Properties predicted by machine learning for materials that may not exist (not calculations).

With ML-DFT (r2SCAN), we obtain for amorphous SiO2/HfO2 with an oxide layer of 50% La and 50% Mo (remark: a learned potential made the glass; this method failed a lab check; the HfO2 is largely crystalline) a threshold shift of -0.44 V. With ML-r2SCAN+rVV10 with HSE06 band edges, we obtain for the ZnSiAs2 (101)/Bi2TeO6 (111) heterojunction a valence offset (film less substrate) of 2.3 eV. With ML-r2SCAN+rVV10, we obtain for amorphous Ge28Ta33Te39 (remark: a learned potential made the glass) a density of 8.4 g/cm³. With ML-r2SCAN+U, we obtain for K2Fe(SeO3)2 (space group R-3m) an electron effective mass of 5 electron masses. Calculations on Pm-3m Pd3Sn(111) on R-3m Sr3V2O8(0001) with ML-r2SCAN+rVV10 with HSE06 band edges (remark: this method failed a lab check) yield an electron barrier of 2.3 eV. With ML-r2SCAN+rVV10, we obtain for In2HfBr6 (space group R-3) an electron effective mass of 2.0 electron masses. With ML-r2SCAN+U, we obtain for monoclinic FeBeAsO4F (space group #15) an electron effective mass of 0.5 electron masses. Calculations on Cs4CaI6 (space group R-3c) with ML-r2SCAN and r2SCAN+rVV10 yield a static dielectric constant of 6.0. Calculations on tetragonal V2FrOS2 (space group #123) with ML-DFT (r2SCAN) yield a bulk modulus of 63 GPa. With ML-DFT (r2SCAN), we obtain for K2InSbSe4 (space group R-3m) a static dielectric constant of 42. With ML-DFT (r2SCAN), we obtain for KBiNb2O7 (space group Pmc21) a hole mass of 4 m_e. With an ML model of a calculation of effective masses (r2SCAN on HSE06's structure, without spin-orbit coupling), we obtain for orthorhombic InZn2LiS4 (space group #33) a mean hole mass of 1.2 mₑ. Calculations on a substitutional silicon impurity at the aluminum site in tetragonal AlMg2AgTe4 (space group #121) with ML-r2SCAN+rVV10 with HSE06 band edges (remark: further charges may be stable) yield a transition level above valence band (+1/0) of 1.7 eV. With ML-DFT (r2SCAN), we obtain for the dilute limit of Ga doping in face-centered cubic Au a heat of solution from its element of -0.2 eV. Calculations on the CaHfO3/NaNbO3 interface, strained to SrTiO3 (001) with an ML model of a dielectric-dependent hybrid + SOC (remark: this method failed a lab check) yield a hole barrier from the first layer into the second of -0.2 eV. With ML-r2SCAN+rVV10 with HSE06 band edges, we obtain for the AgGaS2 (101)/NaYS2 (10-14) heterojunction, coincidence cell 2 a valence offset (film less substrate) of 0.6 eV. With ML-DD-r2SCANH with spin-orbit coupling, we obtain for CaZn15S16 (space group Pm) a predicted band gap of 3.9 eV. Calculations on tetragonal Ga2ZnAl2BeTe4 (space group #119) with ML-r2SCAN+rVV10 yield a shear modulus of 29 GPa. Calculations on rhombohedral Zn2KCs2F7 (space group #166) with ML-DFT (r2SCAN) yield an electron effective mass of 0.5 electron masses. With ML-DFT (r2SCAN), we obtain for a (02-21)-oriented delafossite CuPrO2 surface a surface energy of 0.9 J/m². Calculations on LiPd2Pb (space group Fm-3m) with ML-DFT (r2SCAN) yield a formation energy of -0.4 eV per atom. With ML-DFT (r2SCAN), we obtain for cubic Pd2In4AlMg12Y3 (space group #200) a bulk modulus of 58 GPa. Calculations on the BAs (110)/hexagonal MoS2 (0001) heterojunction with ML-r2SCAN+rVV10 with HSE06 band edges yield a valence offset (film less substrate) of 0.2 eV. With ML-RPBE, we obtain for a (1 0 2)-oriented tetragonal AgZn5Sb surface (space group #123) an adsorption energy of N by RPBE of 1.0 eV. Calculations on a (1 0 0)-oriented tetragonal Ir4YB4 surface (space group #86) with ML-RPBE yield an adsorption energy of H by RPBE of -0.2 eV. With ML-HSE06 on a learned potential's paths, we obtain for silicon hopping between interstitial positions in X1-Sm2SiO5 (ion charge: 1, path: the easiest) a migration barrier of 1.1 eV. With ML-r2SCAN with HSE06's shift, we obtain for amorphous Sb22Ge6Te72 (remark: a learned potential made the glass; this method failed a lab check) a predicted Tauc gap of 0.5 eV. With ML-r2SCAN+rVV10 with HSE06 band edges, we obtain for monolayer SnS in contact with Sb (0001) (remark: this method failed a lab check) an electron barrier of 1.1 eV. With ML-r2SCAN+rVV10, we obtain for non-crystalline S-Ta-Te (24 at.% Ta and 16 at.% Te, balance S) (remark: a learned potential made the glass) a Young's modulus of 34 GPa. Calculations on the VRh3/ZnTe (110) interface with ML-DFT (r2SCAN) yield an interface energy of 1.0 J/m². With ML-r2SCAN with HSE06 band edges, we obtain for a substitutional iridium impurity at the nitrogen site in monoclinic Ca2Ba3Si2N6 (space group #15) (remark: further charges may be stable) a transition level above valence band (0/-1) of 1.7 eV. Calculations on monoclinic Ti5GeSb2 (space group #6) with ML-DFT (r2SCAN) yield a predicted band gap of 0.0 eV.